These calculated values have been blurred a little, so none is exact

Y on Al's site next to a vacancy of N in wurtzite AlN (P63mc) was studied in approximate HSE, where its transition level above valence band (+2/+1) equals 1.24 eV.
Within approximate HSE, W on In's site next to interstitial H in InGaZnO4 (P2/m) (an ordered alloy) is found to have a binding energy (positive if they attract) (between neutral defects) of -0.65 eV.
A Si-on-Hf substitution next to a Ba-on-Hf substitution (Si_Hf–Ba_Hf) in monoclinic HfO2 was studied in approximate HSE (remark: the host may rearrange around Ba_Hf–Si_Hf(0); the host may rearrange around Ba_Hf(0)), where its binding energy (positive if they attract) (between neutral defects) equals 1.87 eV.
Within approximate HSE, a Ge-on-Si substitution next to a C-on-O substitution (Ge_Si–C_O) in α-quartz SiO2 (No. 154) (remark: C_O–Ge_Si(+2) has rearranged away from the named sites; C_O–Ge_Si can rearrange into a lower defect) is found to have a transition level above valence band (+2/0) of 2.47 eV.
Within approximate HSE, an O vacancy defect next to a Sn-on-In substitution (v_O–Sn_In) in bixbyite In2O3 is found to have a binding energy (positive if they attract) (between neutral defects) of -0.4 eV.
Within approximate HSE, C on O's site next to La on Zr's site in HfZrO4 (Pc) (an ordered alloy) is found to have a transition level above valence band (0/-1) of 3.29 eV.
Within approximate HSE, diffusion of the Cl_S-v_S complex in bulk 2H-MoS2 (No. 194) (q=+1) (remark: In r2SCAN, at the highest saddle, a mostly empty level lies below the host's valence edge, so the defect may not quite hold this charge there) is found to have a migration barrier (within the (0 0 1) plane) of 3.37 eV.
Within approximate r²SCAN, Ar_i migration in zincblende CdTe (No. 216) (q=0) is found to have a migration barrier (in all three dimensions) of 0.94 eV.
Be on B's site next to Si on B's site in h-BN (P63/mmc) was studied in approximate HSE (remark: Be_B–Si_B(-2) may not be converged), where its binding energy (positive if they attract) (Be_B(-1) + Si_B(-1) → Be_B–Si_B(-2)) equals 0.01 eV.
A Ge-on-Al substitution next to a C-on-Al substitution (Ge_Al–C_Al) in α-Al2O3 was studied in approximate HSE (remark: C_Al–Ge_Al(-2) has rearranged away from the named sites; the host may rearrange around C_Al–Ge_Al(-2)), where its transition level above valence band (0/-2) equals 5.51 eV.
A substitutional Sn atom next to a substitutional B atom (Sn_C–B_C) in C (No. 227) was studied in approximate HSE, where its transition level above valence band (0/-1) equals 2.79 eV.
A substitutional Si atom next to a substitutional N atom (Si_Ge–N_Ge) in diamond-cubic Ge (No. 227) was studied in approximate HSE, where its binding energy (positive if they attract) (N_Ge(-1) + Si_Ge(0) → N_Ge–Si_Ge(-1)) equals 0.68 eV.